Estimated by a model fitted to DFT

## tetragonal NbIr(110) deposited on orthorhombic PdS2(001)
ML-r2SCAN+rVV10 results
remark: this method failed a lab check: work of separation
separation work: 2.57 J m⁻²

## cubic Cu2O(111) deposited on hexagonal GaS(0001)
ML-r2SCAN+rVV10 results
separation work: 0.59 J m⁻²

## trigonal Ba3MgNb2O9(0001) deposited on orthorhombic Ag2SO4(001)
ML-r2SCAN+rVV10 results
separation work: 1.05 J m⁻²

## Pm-3m Pd3Sn(110) on Pnma PtSi(011)
ML-r2SCAN+rVV10 results
separation work: 3.07 J m⁻²

## tetragonal Ta4N5(100) deposited on hexagonal CdS(0001)A
ML-r2SCAN+rVV10 results
remark: this method failed a lab check: work of separation
separation work: 1.95 J m⁻²

## P-3m1 PtSe2(0001) on Pmc21 InGaN2(010) [wurtzite (10-10)]
ML-r2SCAN+rVV10 results
remark: this method failed a lab check: work of separation
separation work: 0.67 J m⁻²

## Fm-3m Co2MnGe(110) on P4/mmm FeNi(100)
ML-r2SCAN+rVV10 results
separation work: 4.43 J m⁻²

## cubic LaNi2(100) deposited on cubic PrCd(100)
ML-r2SCAN+rVV10 results
separation work: 2.29 J m⁻²

## hexagonal Ti3Al(20-21) deposited on cubic Ag(111)
ML-r2SCAN+rVV10 results
separation work: 2.94 J m⁻²

## Fd-3m MgCu2(110) on Cmcm ZrTe5(010)
ML-r2SCAN+rVV10 results
separation work: 1.25 J m⁻²

## cubic ZrRh3(111) deposited on hexagonal LiO(0001)
ML-r2SCAN+rVV10 results
remark: this method failed a lab check: work of separation
separation work: 3.91 J m⁻²

## monoclinic CuAl(001) deposited on cubic BaSnO3(110)
ML-r2SCAN+rVV10 results
remark: this method failed a lab check: work of separation
separation work: 2.09 J m⁻²

## cubic TbMg(110) deposited on tetragonal CaZnF4(001)
ML-r2SCAN+rVV10 results
remark: this method failed a lab check: work of separation
separation work: 2.16 J m⁻²

## hexagonal NiSb(10-11) deposited on tetragonal CoPt(100)
ML-r2SCAN+rVV10 results
separation work: 3.67 J m⁻²

## Cmce Bi2TeO6(010) on Pm-3m PbTiO3(100)
ML-r2SCAN+rVV10 results
separation work: 1.67 J m⁻²

## hexagonal Ru7B3(0001) deposited on monoclinic V2O5(001)
ML-r2SCAN+rVV10 results
remark: this method failed a lab check: work of separation
separation work: 1.97 J m⁻²

## cubic PdSb2(110) deposited on hexagonal VP(10-10)
ML-r2SCAN+rVV10 results
separation work: 1.88 J m⁻²

## Au(111) bonded to WC-terminated W2C(110)
ML-r2SCAN+rVV10 results
remark: this method has passed no lab check, and failed one on pairs that react
ideal work of separation (W_sep): 2.79 J m⁻²

## W(110) (Im-3m) deposited on hexagonal NbGe2(10-10)
ML-r2SCAN+rVV10 results
separation work: 3.73 J m⁻²

## cubic Rh2P(111) deposited on tetragonal Mn2Au(001)
ML-r2SCAN+rVV10 results
separation work: 3.18 J m⁻²

## cubic Au(100) deposited on rhombohedral KDyS2(10-14)
ML-r2SCAN+rVV10 results
remark: this method failed a lab check: work of separation
separation work: 1.02 J m⁻²

## tetragonal Cu2ZnSiTe4(110) deposited on orthorhombic LaLuO3(100)
ML-r2SCAN+rVV10 results
separation work: 0.85 J m⁻²

## rhombohedral HgIn(01-12) deposited on tetragonal AcOCl(001)
ML-r2SCAN+rVV10 results
remark: this method failed a lab check: work of separation
separation work: 0.32 J m⁻²

## P63/mmc Hf3Al3C5(0001) on Cmcm AgCuS(010)
ML-r2SCAN+rVV10 results
remark: this method failed a lab check: work of separation
separation work: 2.17 J m⁻²

## tetragonal LaOF(100) deposited on orthorhombic MoO3(100)
ML-r2SCAN+rVV10 results
separation work: 0.51 J m⁻²

## TiO2(110) (P4_2/mnm) deposited on tetragonal ZnF2(100)
ML-r2SCAN+rVV10 results
separation work: 0.99 J m⁻²

## monoclinic Ta2Se3(10-1) deposited on hexagonal YB2(10-11)
ML-r2SCAN+rVV10 results
separation work: 1.24 J m⁻²

## tetragonal MnO2(101) deposited on trigonal Mg4Nb2O9(0001)
ML-r2SCAN+rVV10 results
separation work: 1.2 J m⁻²

## Pm-3m LaSn3(100) on P-6m2 NbN(10-10)
ML-r2SCAN+rVV10 results
separation work: 1.89 J m⁻²

## hexagonal Nb5N6(0001) deposited on hexagonal AlTi4N3(0001)
ML-r2SCAN+rVV10 results
separation work: 2.39 J m⁻²

## cubic BaSnO3(100) deposited on tetragonal LaOF(101)
ML-r2SCAN+rVV10 results
separation work: 1.33 J m⁻²

## Fd-3m Mg2GeO4(110) on P-62m SrP(10-10)
ML-r2SCAN+rVV10 results
separation work: 2.43 J m⁻²